Output of a DFT surrogate for real and hypothetical materials:

- Zr-Au-In compound ZrAuIn (F-43m): ML-HSE06 with spin-orbit coupling where it matters, over all directions effective mass of electrons 0.45 m₀
- C<sub>11</sub>H<sub>14</sub>N<sub>2</sub>O (C2/c): ML-r2SCAN+rVV10 effective mass of electrons 4.7 m₀
- ScPSe4 (C2/m): ML-r2SCAN+rVV10 effective mass of electrons 0.65 m₀
- Mg<sub>5</sub>CdSe<sub>6</sub> (magnesium cadmium selenide) (C2/m): ML-r2SCAN, without spin-orbit coupling, over all directions effective mass of electrons 0.28 m₀
- AgMnInTe<sub>3</sub> (silver manganese indium telluride) (Cm): ML-r2SCAN+rVV10 effective mass of electrons 0.178 m₀
- RaLa<sub>2</sub>Se<sub>4</sub> (radium lanthanum selenide) (Cmcm): ML-r2SCAN+rVV10 effective mass of electrons 0.62 m₀
- Ag<sub>4</sub>Br<sub>13</sub>I<sub>4</sub>Te (P-1): ML-r2SCAN+rVV10 effective mass of electrons 4.3 m₀
- Al<sub>2</sub>SiTe (I-42d): ML-r2SCAN, without spin-orbit coupling, over all directions effective mass of electrons 0.39 m₀
- CaZrCl<sub>6</sub> (calcium zirconium chloride) (C2/m): ML-r2SCAN+rVV10 effective mass of electrons 2.22 m₀
- Ge<sub>2</sub>O<sub>6</sub>Sn (C2/c): ML-r2SCAN effective mass of electrons 0.35 m₀
- B<sub>6</sub>O<sub>16</sub>Sr<sub>4</sub>W (I-4): ML-r2SCAN effective mass of electrons 9.5 m₀
- LiBiW<sub>2</sub>O<sub>8</sub> (lithium bismuth tungsten oxide) (I-4): ML-r2SCAN effective mass of electrons 1.70 m₀